Crystal; Theory; Schottky barrier to the conduction band [eV]
La(111) on Ga2O3(100) (β-gallia structure); ML-r2SCAN+rVV10 with HSE06 band edges; 0.0
Au (001) bonded to ZnGa₂O₄ (001); ML-r2SCAN+rVV10 with HSE06 band edges; 1.5
CuPd (110) bonded to baddeleyite-structured HfO₂ (111); ML-r2SCAN+rVV10 with HSE06 band edges; 2.2
Fe (110) bonded to KMgF₃ (110); ML-r2SCAN+rVV10 with HSE06 band edges; 3.2
Sn(100) on Bi2O3(−101) (bismite structure); ML-r2SCAN+rVV10 with HSE06 band edges; 1.3
Na(110) on SiC(110) (zinc blende structure); ML-r2SCAN+rVV10 with HSE06 band edges; 0.5
RuAl (110) bonded to SrF₂ (111); ML-r2SCAN+rVV10 with HSE06 band edges; 3.3
W(110) on Mg-ended KMgF3(001) (cubic perovskite structure); ML-r2SCAN+rVV10 with HSE06 band edges; 4.3
CuZn (110) bonded to BaO (110); ML-r2SCAN+rVV10 with HSE06 band edges; 0.8
Sb (0001) bonded to LaScO₃ (001); ML-r2SCAN+rVV10 with HSE06 band edges; 3.3
Pt₃Sn (111) bonded to polar orthorhombic hafnia-structured HfO₂ (100); ML-r2SCAN+rVV10 with HSE06 band edges; 2.3
Ir(001) on GaPO4(01−12) (berlinite structure); ML-r2SCAN+rVV10 with HSE06 band edges; 2.8
Sb (0001) bonded to MgGa₂O₄ (001); ML-r2SCAN+rVV10 with HSE06 band edges; 1.9
Re (0001) bonded to NaF (001); ML-r2SCAN+rVV10 with HSE06 band edges; 4.2
Ni(111) on BaO-ended BaSnO3(001) (cubic perovskite structure); ML-r2SCAN+rVV10 with HSE06 band edges; -0.2
Mg (0001) bonded to LiTaO₃ (101̄0); ML-r2SCAN+rVV10 with HSE06 band edges; 0.5
Cu(001) on MgF2(100) (rutile structure); ML-r2SCAN+rVV10 with HSE06 band edges; 2.6
Zn (0001) bonded to Mg-terminated KMgF₃ (001); ML-r2SCAN+rVV10 with HSE06 band edges; 4.5
Fe (110) bonded to Si₂N₂O (010); ML-r2SCAN+rVV10 with HSE06 band edges; 3.9
CuZn(110) on KTaO3(110) (cubic perovskite structure); ML-r2SCAN+rVV10 with HSE06 band edges; -0.3
Re (0001) bonded to Sr-terminated SrZrO₃ (010); ML-r2SCAN+rVV10 with HSE06 band edges; 1.7
Pd (111) bonded to LiF (110); ML-r2SCAN+rVV10 with HSE06 band edges; 6.5
Cr (110) bonded to SrO-terminated SrTiO₃ (001); ML-r2SCAN+rVV10 with HSE06 band edges; 0.3
NiAl (110) bonded to BeAl₂O₄ (101); ML-r2SCAN+rVV10 with HSE06 band edges; 4.3